formula & symmetry & system & theory & remark & result \\
\hline
Ba3SrCa4Ag4Sn4 & P-4 & - & ML-r2SCAN & - & L* 74.7 \\
MnO3 & P42/mnm & - & ML-r2SCAN+U shifted to the HSE06 gap & - & long-wavelength index of refraction 2.66 \\
triclinic Al$_3$Zr$_{20}$Si$_2$Te$_{15}$ & P$\bar{1}$ & - & ML-r2SCAN & - & reflectivity at 633 nm 46.1 % \\
KNaCu2TeS & Pmmn & - & ML-r2SCANh & - & predicted smallest direct band-gap energy E$_g$,dir 2.05 eV \\
orthorhombic VO$_5$As & Pnma & - & ML-r2SCAN + spin-orbit coupling & - & k-linear spin-splitting coefficient of the valence band 0.0000 eV Å \\
AcFeN2 & C2 & - & ML-HSE06 & - & index of refraction (n) 2.95 \\
orthorhombic PtPd$_7$Nb$_8$Sc$_8$O$_{48}$ & C222$_1$ & at 300 K & ML-r2SCAN & - & median v$_g$ (heat carriers) 3.55 km/s \\
Pb (111)/KBr (110) stack & - & - & ML-r2SCAN+rVV10 & this method failed a lab check & work of adhesion (lesser of the work of separation and twice the metal surface energy) 0.270 J/m2 \\